README: all listed values are machine-learned estimates of what the stated method would give and should not be cited as calculations or measurements. Some random noise has been added.

At the ML-estimated HSE06 level, the pair binding energy for neutral defects (positive means attraction) for the In–Nb complex (In_Al–Nbᵢ) in corundum (Al₂O₃) is 1.1 eV.
With the ML-estimated HSE06 functional, the binding energy (positive if they attract) (between neutral defects) for a pair made of an interstitial chromium atom and antimony incorporated on the oxygen sublattice in tetragonal GeO₂ works out to 0.9 eV.
For the C2BiV complex in diamond-cubic germanium (Fd-3m) (remark: all defects neutral), we find the ML-estimated HSE06 total vacancy-dopant binding energy to be 2.1 eV.
For the stepwise interstitial binding energy of the complex formed when interstitial Mn joins a single N4V defect in diamond-cubic Ge (remark: all defects neutral), ML-estimated HSE06 yields 0.91 eV.
Evaluating the interface segregation energy (lowest-energy interface site minus semiconductor bulk site) for VIr3 on Ge (001) with Sb substituting for Ge at the interface (remark: an idealized interface) with ML-estimated r²SCAN gives -0.99 eV.
As for the Cd (0001)-on-ZrO2 (111) (baddeleyite structure) interface carrying a sheet density of 1.1e15 Cl atoms per cm² (remark: not checked against measurements), the interfacial work of separation (both surfaces relaxed, impurity retained by the one that binds it more strongly) with ML-estimated r²SCAN comes out at 0.20 J m⁻².
For a defect pair in WSe2 monolayer with a single W adatom next to Mn occupying one W site, the pairing energy (isolated neutral defects minus neutral pair, positive if bound) at the ML-estimated HSE06 level of theory is 1.95 eV.
Going by ML-estimated r²SCAN, the relaxed film-substrate work of separation for a film of Nb (110) on MgF2 (101) (rutile type) with P at a coverage of 0.65 ML at the interface (remark: not checked against measurements) should be 0.2 J m⁻².
The Eb (neutral defects, energy released on pairing) that ML-estimated HSE06 assigns to the Ca_Ge–C_i pair in Ge is 2.2 eV.
With ML-estimated HSE06, the defect-pair binding energy for one Nb atom adsorbed on the sheet as a nearest neighbour of substitutional Te on the Se site in WSe2 monolayer (remark: all defects neutral) is 0.9 eV.
Result for an interstitial Zr atom sitting between the Zn film and the Ge (001) surface (remark: an idealized interface), ML-estimated r²SCAN level, energy of segregation (dopant at the optimal interface site minus dopant in the semiconductor): about -2.6 eV.
Estimated E_bind (neutral pair from neutral constituents, > 0 is attractive) for substitutional Bi paired with a B interstitial in α-germanium (ML-estimated HSE06): 0.5 eV.
